We used a machine-learned model to estimate what the named method would give for every value below; these are not calculations or measurements. Some random noise has been added.

Estimated association energy (neutral pair from neutral constituents, positive means attraction) for the Cu–Cr complex (Cu_Ge–Cr_Ge) in Ge (surrogate HSE06): about 0.7 eV.
The surrogate HSE06 binding energy of the complex for neutral defects (energy cost of separating the pair) for Br on Ge's site next to interstitial Na in zinc-blende SiGe (F-43m, an ordered alloy) is 1.04 eV.
Property: binding energy (neutral defects, positive means attraction); system: Ni on Si's site next to interstitial B in zinc-blende SiGe (F-43m, an ordered alloy); surrogate HSE06 value: 2.95 eV.
Turning to Mo on Si's site next to Sr on Si's site in diamond cubic Si (Fd-3m), the surrogate HSE06 E_bind (neutral defects, energy cost of separating the pair) amounts to 2.4 eV.
At the surrogate HSE06 level, the Eb (neutral pair from neutral constituents, > 0 is attractive) for the tungsten–sulfur complex (WSi–SSi) in zinc-blende Si0.5Ge0.5 (an ordered alloy) is 1.5 eV.
The entry for the dopant-decorated vacancy Sn3AsV in elemental silicon-I records the surrogate HSE06 total complex binding energy (summed formation energies of the neutral constituents minus that of the neutral cluster) as about 4.35 eV.
Next is the B-Fe pair (B_i–Fe_i) in zincblende Si0.5Ge0.5 (ordered alloy), where surrogate HSE06 puts the association energy for neutral pair from neutral constituents (energy released on pairing) at about 2.4 eV.
Using surrogate HSE06, we find that the binding energy E$_{b}$ (positive = bound) for neutral defects for a substitutional Cu dopant complexed with a substitutional Cd dopant (CuSi–CdSi) in elemental silicon is 1.2 eV.
Applied to the complex formed by a substitutional O atom and a substitutional Al atom in diamond cubic Si, surrogate HSE06 gives the binding energy (positive if they attract) (between neutral defects) as 2.3 eV.
For a Mg dopant on a Si site adjacent to Hf at an interstitial site (Mg_Si–Hf_i) in zincblende SiGe (F-43m, ordered arrangement of the alloy atoms), we find the surrogate HSE06 pair binding energy for neutral pair from neutral constituents (positive = bound) to be 2.1 eV.
For the complex formed when a single Cu interstitial joins the dopant-decorated vacancy Bi4V in α-Ge, the incremental binding energy (separate cluster and interstitial minus the combined complex, all neutral) expected from surrogate HSE06 is 0.65 eV.
Going by surrogate HSE06, the vacancy-dopant cluster binding energy (amount by which the neutral cluster lies below all its isolated neutral parts) for a complex of one vacancy and four Be on adjoining lattice sites in α-germanium should be about 2.4 eV.
The short answer is that the surrogate HSE06 interstitial binding energy (relative to the existing neutral cluster and a distant neutral interstitial, positive if bound) for a monovacancy with two In substituted in its first shell in silicon after capturing the C_i defect is about 4.52 eV.
The entry for one N atom in an interstitial position trapped by a vacancy decorated with two Sn on adjacent substitutional sites in diamond cubic Si (Fd-3m) records the surrogate HSE06 trapping energy (energy released when the neutral cluster binds one more neutral interstitial) as 3.32 eV.
Evaluating the total binding energy (fully separated minus clustered, neutral charge states throughout) for a vacant site bordered by one Bi and three As in substitutional positions in germanium (Ge) with surrogate HSE06 gives 6.5 eV.
Method: surrogate HSE06; property: binding energy (positive if they attract) (between neutral defects); structure: the complex formed by a substitutional Sr impurity and the Fe interstitial in diamond-cubic germanium; value: 2.2 eV.
For H on Si's site next to Ni on Ge's site in zinc-blende SiGe (F-43m, an ordered alloy), the binding energy Eb (positive if bound) for neutral pair from neutral constituents expected from surrogate HSE06 is 0.79 eV.
